According to an ML model of the study of a defect (r²SCAN, against HSE06's band edges), a substitutional Bi impurity at the Ca site in ZnCaSrSbAs in C2/c (remark: further charges may be stable) has a defect's formation energy in mid-gap, under the growth that favours it of 1.56 eV.

According to ML-r²SCAN+rVV10 with HSE06 band edges, a substitutional Ga impurity at the Y site in Y2SrBaS5 in Pbam (at the defect's most favorable μ limit) (remark: further charges may be stable) has a formation energy with Fermi level in mid gap of 1.05 eV.

According to ML-r²SCAN+rVV10 with HSE06 band edges, Ir on Cu's site in Rb3CuO2F2 in Immm (in the growth that favours it most) (remark: further charges may be stable) has a formation energy with Fermi level in mid gap of 1.89 eV.

At the ML-r²SCAN with HSE06 band edges level, H at an interstitial site in BeSiAs2 in I-42d (at the defect's most favorable μ limit) (remark: further charges may be stable) shows a formation energy with Fermi level in mid gap of 2.15 eV.

According to an ML model of the study of a defect (r²SCAN+rVV10, against HSE06's band edges), interstitial H in In4AsP3 in P-43m (remark: further charges may be stable) has a defect's formation energy in mid-gap, under the growth that favours it of 1.47 eV.

According to an ML model of the study of a defect (r²SCAN+rVV10, against HSE06's band edges), a substitutional Ag impurity at the In site in Ga7In2Te9 in C2/m (remark: further charges may be stable) has a defect's formation energy in mid-gap, under the growth that favours it of 0.56 eV.

At the ML-r²SCAN+rVV10 with HSE06 band edges level, an As-on-Mg antisite in MgGeAs2 in Pna2_1 (at the defect's most favorable μ limit) (remark: further charges may be stable) shows a formation energy with Fermi level in mid gap of 1.66 eV.

At the ML model of the study of a defect (r²SCAN+rVV10, against HSE06's band edges) level, a substitutional Al impurity at the Te site in ordered ZnTe0.75Se0.25 in P-43m (remark: further charges may be stable) shows a defect's formation energy in mid-gap, under the growth that favours it of 2.88 eV.

At the ML-r²SCAN with HSE06 band edges level, a substitutional F impurity at the O site in Nb2SrO4 in Pbcm (at the defect's most favorable μ limit) (remark: further charges may be stable) shows a formation energy with Fermi level in mid gap of 1.63 eV.

According to ML-r²SCAN+rVV10 with HSE06 band edges, an Al vacancy in Al2CdS4 in Pc (at the defect's most favorable μ limit) (remark: further charges may be stable) has a formation energy with Fermi level in mid gap of 2.47 eV.

At the ML model of the study of a defect (r²SCAN+rVV10, against HSE06's band edges) level, H at an interstitial site in CuDyBaSe3 in Cmcm (remark: further charges may be stable) shows a defect's formation energy in mid-gap, under the growth that favours it of 1.93 eV.

According to ML-r²SCAN+rVV10 with HSE06 band edges, H at an interstitial site in SnZrF6 in P2/c (at the defect's most favorable μ limit) (remark: further charges may be stable) has a formation energy with Fermi level in mid gap of 1.48 eV.

At the ML-r²SCAN with HSE06 band edges level, an O self-interstitial in C7H10N2O2 in P-1 (at the defect's most favorable μ limit) (remark: further charges may be stable) shows a formation energy with Fermi level in mid gap of 1.74 eV.

According to ML-r²SCAN with HSE06 band edges, H at an interstitial site in ordered Ge0.4375Si0.5625 in Pm (at the defect's most favorable μ limit) (remark: further charges may be stable) has a formation energy with Fermi level in mid gap of 2.11 eV.

At the ML-r²SCAN with HSE06 band edges level, Se on As's site in FeSi4As4 in P1 (in the growth that favours it most) (remark: further charges may be stable) shows a formation energy with Fermi level in mid gap of 0.57 eV.

According to an ML model of the study of a defect (r²SCAN, against HSE06's band edges), interstitial H in ScTaO4 in P2/c (remark: further charges may be stable) has a defect's formation energy in mid-gap, under the growth that favours it of 0.48 eV.

At the ML model of the study of a defect (r²SCAN, against HSE06's band edges) level, a substitutional B impurity at the Si site in BeSiN2 in Pmc2_1 (remark: further charges may be stable) shows a defect's formation energy in mid-gap, under the growth that favours it of 0.94 eV.

According to ML-r²SCAN with HSE06 band edges, a substitutional Cu impurity at the Zn site in Zn2MgS3 in Imm2 (at the defect's most favorable μ limit) (remark: further charges may be stable) has a formation energy with Fermi level in mid gap of 0.22 eV.

At the ML-r²SCAN+rVV10 with HSE06 band edges level, Tl on Pb's site in PbSe in Fm-3m (in the growth that favours it most) (remark: further charges may be stable) shows a formation energy with Fermi level in mid gap of -0.20 eV.

According to an ML model of the study of a defect (r²SCAN, against HSE06's band edges), Mo at an interstitial site in Zn2SiO4 phase II (remark: further charges may be stable) has a defect's formation energy in mid-gap, under the growth that favours it of 3.27 eV.

At the ML-r²SCAN+rVV10 with HSE06 band edges level, a substitutional F impurity at the S site in Sb2Te2S in R-3m (at the defect's most favorable μ limit) (remark: further charges may be stable) shows a formation energy with Fermi level in mid gap of 0.80 eV.

At the ML-r²SCAN with HSE06 band edges level, a Zn-on-Si antisite in ZnAg2SiS4 in Pmn2_1 (at the defect's most favorable μ limit) (remark: further charges may be stable) shows a formation energy with Fermi level in mid gap of 0.88 eV.

According to an ML model of the study of a defect (r²SCAN, against HSE06's band edges), As at an interstitial site in AlInZn2SeS4 in R3m (remark: further charges may be stable) has a defect's formation energy in mid-gap, under the growth that favours it of 2.70 eV.

According to ML-r²SCAN with HSE06 band edges, a substitutional C impurity at the O site in P2Te2O9 in Cc (at the defect's most favorable μ limit) (remark: further charges may be stable) has a formation energy with Fermi level in mid gap of 5.26 eV.

According to ML-r²SCAN+rVV10 with HSE06 band edges, a Ca self-interstitial in ordered CaSe0.75S0.25 in Pmn2_1 (at the defect's most favorable μ limit) (remark: further charges may be stable) has a formation energy with Fermi level in mid gap of -0.30 eV.

At the ML-r²SCAN with HSE06 band edges level, substitutional Tb in Ge in Fd-3m (at the defect's most favorable μ limit) (remark: further charges may be stable) shows a formation energy with Fermi level in mid gap of 3.11 eV.

At the ML model of the study of a defect (r²SCAN, against HSE06's band edges) level, B at an interstitial site in SnZrO4 in Cmmm (remark: further charges may be stable) shows a defect's formation energy in mid-gap, under the growth that favours it of -0.47 eV.

According to ML-r²SCAN with HSE06 band edges, a vanadium vacancy in Al2SnV2O6F2 in I4_1/amd (at the defect's most favorable μ limit) (remark: further charges may be stable) has a formation energy with Fermi level in mid gap of 1.30 eV.

At the ML-r²SCAN with HSE06 band edges level, a substitutional Cl impurity at the O site in orthorhombic TiLa2O5 (at the defect's most favorable μ limit) (remark: further charges may be stable) shows a formation energy with Fermi level in mid gap of 0.00 eV.

According to ML-r²SCAN with HSE06 band edges, a substitutional P impurity at the O site in In8Ba8O19 in Cm (at the defect's most favorable μ limit) (remark: further charges may be stable) has a formation energy with Fermi level in mid gap of 3.89 eV.

According to ML-r²SCAN with HSE06 band edges, a substitutional N impurity at the As site in RhAs2 in P2_1/c (at the defect's most favorable μ limit) (remark: further charges may be stable) has a formation energy with Fermi level in mid gap of 3.33 eV.

According to ML-r²SCAN with HSE06 band edges, a substitutional Co impurity at the O site in FeInZnO4 in R3m (at the defect's most favorable μ limit) (remark: further charges may be stable) has a formation energy with Fermi level in mid gap of 2.15 eV.